Surrogate-model predictions

{"formula": "I4/m Nb5Se4(100) on Im-3m Ta(100)", "xc": "ML-r2SCAN+rVV10", "work per unit area to separate the interface into two free surfaces [J/m^2]": 2.72}
{"formula": "InBi(102) (P4/nmm)/ZrTe(10-11) (P-6m2)", "xc": "ML-r2SCAN+rVV10", "work per unit area to separate the interface into two free surfaces [J/m^2]": 1.56}
{"formula": "TiB2(0001) (P6/mmm)/Pd(100) (Fm-3m)", "xc": "ML-r2SCAN+rVV10", "work per unit area to separate the interface into two free surfaces [J/m^2]": 5.78}
{"formula": "K(110) (Im-3m)/SiO2(10-10) (P3221)", "xc": "ML-r2SCAN+rVV10", "remark": "this method failed a lab check: work of separation", "work per unit area to separate the interface into two free surfaces [J/m^2]": 1.86}
{"formula": "Sc(0001) on Pd-ended PdCoO2(0001) (delafossite structure)", "xc": "ML-r2SCAN+rVV10", "remark": "this method has passed no lab check, and failed one on pairs that react", "reversible work per unit area to separate the interface into two free surfaces [J/m^2]": 5.83}
{"formula": "Pm-3n Mo3Ge(111) on P6/mmm YGa2(11-20)", "xc": "ML-r2SCAN+rVV10", "work per unit area to separate the interface into two free surfaces [J/m^2]": 3.59}
{"formula": "Cr3C2(001) (Pnma)/TiO2(112) (I41/amd)", "xc": "ML-r2SCAN+rVV10", "remark": "this method failed a lab check: work of separation", "work per unit area to separate the interface into two free surfaces [J/m^2]": 2.29}
{"formula": "Im-3m Fe(100) on P63/mmc C(0001)", "xc": "ML-r2SCAN+rVV10", "work per unit area to separate the interface into two free surfaces [J/m^2]": 0.97}
{"formula": "Fm-3m HfB12(110) on Pm-3m TmTl(110)", "xc": "ML-r2SCAN+rVV10", "work per unit area to separate the interface into two free surfaces [J/m^2]": 3.36}
{"formula": "HoRh(100) (Pm-3m)/BaTiF6(01-12) (R-3m)", "xc": "ML-r2SCAN+rVV10", "remark": "this method failed a lab check: work of separation", "work per unit area to separate the interface into two free surfaces [J/m^2]": 1.48}
{"formula": "P4/nmm InBi(001) on Pm-3m ZrIr3(111)", "xc": "ML-r2SCAN+rVV10", "work per unit area to separate the interface into two free surfaces [J/m^2]": 2.54}
{"formula": "HgCdTe2(112) (P-4m2) [zincblende (110)]/ScPtSb(110) (F-43m)", "xc": "ML-r2SCAN+rVV10", "work per unit area to separate the interface into two free surfaces [J/m^2]": 1.45}
{"formula": "Pd4Se(110) (P-421c)/NiO(100) (Fm-3m)", "xc": "ML-r2SCAN+rVV10", "remark": "this method failed a lab check: work of separation", "work per unit area to separate the interface into two free surfaces [J/m^2]": 1.66}
{"formula": "ZrSiS(001) (P4/nmm)/CuAl2(110) (I4/mcm)", "xc": "ML-r2SCAN+rVV10", "work per unit area to separate the interface into two free surfaces [J/m^2]": 0.73}
{"formula": "Cu2O(111) (Pn-3m)/Cu2CdSiS4(110) (Pmn21)", "xc": "ML-r2SCAN+rVV10", "work per unit area to separate the interface into two free surfaces [J/m^2]": 0.94}
{"formula": "HfMo2(100) (Fd-3m)/NbSi2(10-11) (P6222)", "xc": "ML-r2SCAN+rVV10", "work per unit area to separate the interface into two free surfaces [J/m^2]": 5.18}
{"formula": "Ba3SnO(111) (Pm-3m)/Ga(100) (Cmce)", "xc": "ML-r2SCAN+rVV10", "work per unit area to separate the interface into two free surfaces [J/m^2]": 1.7}
{"formula": "Be(0001) (P63/mmc)/Sr2NI(0001) (R-3m)", "xc": "ML-r2SCAN+rVV10", "remark": "this method failed a lab check: work of separation", "work per unit area to separate the interface into two free surfaces [J/m^2]": 0.17}
{"formula": "RuSi(100) (P213)/TiS3(10-1) (P21/m)", "xc": "ML-r2SCAN+rVV10", "work per unit area to separate the interface into two free surfaces [J/m^2]": 1.56}
{"formula": "Pm-3m HfRu(111) on F-43m AlSb(111)B", "xc": "ML-r2SCAN+rVV10", "remark": "this method failed a lab check: work of separation", "work per unit area to separate the interface into two free surfaces [J/m^2]": 3.79}
{"formula": "P21/m ZrSe3(001) on Pnma SrTa2O6(100)", "xc": "ML-r2SCAN+rVV10", "work per unit area to separate the interface into two free surfaces [J/m^2]": 0.34}
{"formula": "Cmcm HfGe2(021) on Fm-3m K2Se(110)", "xc": "ML-r2SCAN+rVV10", "remark": "this method failed a lab check: work of separation", "work per unit area to separate the interface into two free surfaces [J/m^2]": 0.57}
{"formula": "I4/mmm NbPd3(112) on Pnma PdGe(011)", "xc": "ML-r2SCAN+rVV10", "work per unit area to separate the interface into two free surfaces [J/m^2]": 2.78}
{"formula": "SnF4(001) (I4/mmm)/BaTe3(001) (P-421m)", "xc": "ML-r2SCAN+rVV10", "work per unit area to separate the interface into two free surfaces [J/m^2]": 0.2}